1. HfZr5Al3 (space group P63/mcm, hexagonal), neutral Al vacancy, Al-rich limit: ML-r2SCAN defect formation energy 3.27 eV
2. AgTi2Te4 (space group C2/m, monoclinic): ML-r2SCAN energy of formation -0.66 eV per atom
3. Nb (space group Im-3m, cubic), isolated Te solute atom: ML-r2SCAN heat of solution from its element -0.65 eV
4. BeSe (space group P6222, hexagonal): ML-HSE06+D3 estimated band gap 3.14 eV
5. CdBiCuS3 (space group P21/m): ML-r2SCAN shear modulus 21.3 GPa
6. Y2Ta6Ir3Ru6Rh (space group P63/mmc): ML-r2SCAN resistivity at 300 K 106 μΩ cm
7. Nb2NiTe6 (space group C2/m, monoclinic), neutral Ni vacancy, Ni-rich limit: ML-r2SCAN+rVV10 defect formation energy 1.26 eV
8. Sr7CaPt2O12 (space group R32, rhombohedral): ML-r2SCAN hole mass 2.48 m_e
9. Zr6TeS17 (space group Pm, monoclinic), Sc incorporated on the Zr sublattice: ML-r2SCAN+rVV10 with HSE06 band edges (remark: further charges may be stable) transition level above valence band (0/-1) 0.22 eV
10. MnPd–ZrO2 interface: ML-r2SCAN (remark: a learned potential made the glass; this method failed a lab check) effective work function 4.40 eV
11. CaNiZn2 (space group Cmcm, orthorhombic): ML-r2SCAN shear modulus 26.0 GPa
12. ZnHfO3 (space group Imma), (010) surface, from the bulk band edges: ML-r2SCAN ionization potential 6.65 eV
13. (10-10)-oriented NiRh2Sb3 surface (space group P-6m2, hexagonal): ML-RPBE adsorption energy of O by RPBE 1.49 eV
14. Zr2Pb2C3 (space group R-3m): ML-r2SCAN bulk modulus 63 GPa
15. WMoS4 (space group P-6m2, hexagonal), Re incorporated on the Mo sublattice: ML-DD-RSH-CAM (remark: further charges may be stable) transition level above valence band (+1/0) 0.97 eV
16. HgBeSe2 (space group I-42d), F on Se's site: ML-HSE06 (remark: further charges may be stable) transition level above valence band (+1/0) 1.44 eV